Machine-learning estimates, not calculations

crystal	space group	case	method	remark	result
α-quartz GeO2	P3121	Ca replacing a Ge atom next to K substituting for Ge	estimated HSE06	-	defect-pair binding energy for Ca_Ge(-2) + K_Ge(-1) → Ca_Ge–K_Ge(-3) 1.17 eV
monoclinic Ga2O3	-	1NN complex of Si occupying one Ga site with Si substituting for Ga	ML-estimated HSE06	-	complex binding energy for total charge +2 -0.3 eV
diamond cubic silicon	-	vanadium at an interstitial site next to C at an interstitial site	estimated HSE06	-	binding energy (positive if they attract) (C_i(0) + vanadium_i(0) → C_i–vanadium_i(0)) 2.29 eV
wurtzite BeO	-	Zn at a site normally held by Be next to a single Ag atom replacing Be	ML-HSE06	shallow levels aren't counted	location of ε(+2/+1) above the valence band edge 0.26 eV
zinc-blende BAs	-	Te_As-V_B complex	surrogate HSE06	shallow levels aren't counted	transition level below conduction band (+1/0) 1.72 eV
YOF	R-3m	Zr on the Y site paired with a Y vacancy carrying total charge -2, rhombohedral	ML-HSE06	-	activation energy for migration 3.24 eV
wurtzite AlN	P63mc	one Fe atom in place of a host Al atom in the first coordination shell of substitutional S on the N site	surrogate HSE06	shallow levels aren't counted	transition level above valence band (0/-1) 5.57 eV
monoclinic ZrO2	-	complex of Fe at a Zr site and a Sr atom occupying a Zr site	estimated HSE06	shallow levels aren't counted	transition level for -2/-3 relative to the VBM 1.93 eV
zinc-blende SiGe	F-43m	nitrogen on the silicon site paired with a potassium atom at an interstitial site, an ordered alloy	surrogate HSE06	-	binding energy at E_F = the conduction band's bottom 0.98 eV
Hf0.5Zr0.5O2 in hafnia's polar orthorhombic form, with Hf and Zr in alternate (001) planes	-	Zr vacancy adjacent to a single Mg atom replacing Zr	estimated HSE06	shallow levels aren't counted	energy of the 0/-1 transition above the valence band top 1.41 eV
fluorite CaF2	-	As_Ca-O_F pair	estimated HSE06	shallow levels aren't counted	thermodynamic +1/0 level above the valence band 3.3 eV
4H-SiC	-	single Be atom replacing Si next to the Pd-on-Si substitution	ML-estimated HSE06	shallow levels aren't counted	energy of the -2/-3 transition above the valence band top 2.04 eV
ZnTe	-	Mg interstitial in the +2 charge state, zinc-blende	ML-predicted HSE06	-	long-range migration barrier 0.85 eV
h-BN	P63/mmc	Hf-on-B substitution next to Al occupying one B site	surrogate HSE06	-	binding energy (positive if they attract) (Al_B(0) + Hf_B(0) → Al_B–Hf_B(0)) 0.66 eV
zinc-blende AlAs	-	Li atom at an interstitial site beside Si on the Al site	ML-estimated HSE06	-	stabilization energy of the pair in Si_Al(+1) + Li_i(+1) → Si_Al–Li_i(+2) -0.42 eV
α-quartz SiO2	-	carbon atom occupying a silicon site next to a lithium atom at an interstitial site	ML-HSE06	-	pair binding energy at total charge -1 2.17 eV